Estimated by a model fitted to DFT

ML-estimated HSE06 gives a tantalum dopant on a molybdenum site adjacent to vanadium at an interstitial site in 2H-molybdenum(IV) sulfide a binding energy E_b for Ta(Mo)′ + vanadium(i)^{•} ⇌ (Ta(Mo)–vanadium(i))^{×} (positive means attraction) of 0.59 eV.

ML-HSE06 predicts that Ag on the Ga site paired with the As vacancy in zinc-blende GaAs has a binding energy with the Fermi level at mid-gap of 1.6 eV.

surrogate r2SCAN predicts that Ag on interstitial sites in the 0 charge state in Al2O3 (R-3c) (corundum) has a hopping barrier for long-range diffusion of 1.25 eV.

ML-predicted HSE06 gives Be on C's site next to Cl on Si's site in 4H-SiC a pair binding energy at total charge -1 of 3.16 eV.

ML-HSE06 gives one Sc atom in place of a host Hf atom with Cd substituting for Hf as its nearest neighbour in monoclinic HfO2 a defect-pair binding energy for Cd_Hf(0) + Sc_Hf(-1) → Cd_Hf–Sc_Hf(-1) of 0.43 eV.

ML-predicted HSE06 gives Ga on La's site next to Si on La's site in hexagonal La2O3 a binding energy for E_F pinned at mid-gap of 0.41 eV.

estimated HSE gives a P substitutional neighboring a vanadium substitutional in alpha-Ge a binding energy of the complex (E_F at the VBM, energy released on pairing) of -0.09 eV.

ML-predicted r2SCAN predicts that the interstitial Co atom [+1] in GeO2 (α-quartz) has a migration barrier of 0.3 eV.